Rough figures, taken from calculations and perturbed at random.

The unrelaxed work of separation that approximate r2SCAN meta-GGA assigns to crystalline TaTiN2/Al2O3, with 2 interfacial O atoms per nm² (remark: a learned potential made the glass) is 2.40 J m⁻².
The approximate r2SCAN+rVV10 result for the unrelaxed work of separation W_sep of ML PtS2 supported on Ti2CCl2 is about 0.18 J m⁻².
Approximate r2SCAN+rVV10 | ML GaSe supported on Os(10-10) | unrelaxed work of separation W_sep | about 1.17 J m⁻²
As for crystalline Mo3Ru/HfO2, with 2 interfacial O atoms per nm² (remark: a learned potential made the glass), the unrelaxed work of separation with approximate r2SCAN meta-GGA comes out at about 3.03 J m⁻².
Estimated unrelaxed work of separation for NbY/ZrO2 (remark: a learned potential made the glass) (approximate r2SCAN meta-GGA): 4.07 J m⁻².
Estimated unrelaxed work of separation for largely disordered Ca/HfSiO4, with 2 interfacial O atoms per nm² (remark: a learned potential made the glass) (approximate r2SCAN meta-GGA): about 2.49 J m⁻².
Question: For largely disordered Sc3Al on amorphous HfO2 with 2 O/nm² between them (remark: a learned potential made the glass), what is the unrelaxed work of separation in approximate r2SCAN meta-GGA? Answer: about 4.16 J m⁻².
